Estimated by a model fitted to DFT

surrogate r2SCAN+rVV10 run on tetragonal Pt₂Si(112)/rhombohedral KErS₂(101̄4) interface (remark: this method failed a lab check: work of separation) finished: interface separation energy = 1 J/m2
surrogate r2SCAN+rVV10 run on P63/mmc Zn(0001) on Fd-3m LuRh2(111) finished: interface separation energy = 3 J/m2
surrogate r2SCAN+rVV10 run on hexagonal YSi₂(112̄0)/monoclinic Ni₃Sn₄(100) interface finished: interface separation energy = 2.6 J/m2
surrogate r2SCAN+rVV10 run on cubic Cu₃NbSe₄(100)/cubic MgAl₂O₄(100) interface finished: interface separation energy = 0.9 J/m2
surrogate r2SCAN+rVV10 run on orthorhombic PtGe(101)/hexagonal SrAgP(101̄2) interface (remark: this method failed a lab check: work of separation) finished: interface separation energy = 1.8 J/m2
surrogate r2SCAN+rVV10 run on cubic CaTe(100)/cubic NbRuSb(110) interface finished: interface separation energy = 1 J/m2
surrogate r2SCAN+rVV10 run on hexagonal VB₂(101̄2)/monoclinic CuAl(001) interface finished: interface separation energy = 3.7 J/m2
surrogate r2SCAN+rVV10 run on hexagonal Cd(101̄0)/orthorhombic HfGe₂(010) interface finished: interface separation energy = 1.8 J/m2
surrogate r2SCAN+rVV10 run on orthorhombic Cu₂GeTe₃(101)/tetragonal NbGa₃(101) interface finished: interface separation energy = 1.6 J/m2
surrogate r2SCAN+rVV10 run on hexagonal AlB₂(0001)/tetragonal Mo₃B₂(100) interface finished: interface separation energy = 4.1 J/m2
surrogate r2SCAN+rVV10 run on tetragonal In(101)/orthorhombic Ga(111) interface finished: interface separation energy = 1.2 J/m2
surrogate r2SCAN+rVV10 run on Pm-3n Nb3Sn(100) on Fm-3m LaN(100) (remark: this method failed a lab check: work of separation) finished: interface separation energy = 2.4 J/m2